Calculated results with some random noise added

compound, symmetry, case, method, remark, "pairing energy (Fermi level at the host's own trapped hole's level, positive = bound) [eV]"
monoclinic HfO₂, "P2₁/c, monoclinic", Hf monovacancy paired with Zr on the Hf site, approximate hybrid DFT (HSE06), the host may rearrange around Zr_Hf–v_Hf(+1); a lower state of Zr_Hf–v_Hf(+1) may be missing; v_Hf(+1) can rearrange into a lower defect; the host may rearrange around v_Hf(+1); a lower state of v_Hf(+1) may be missing, -0.06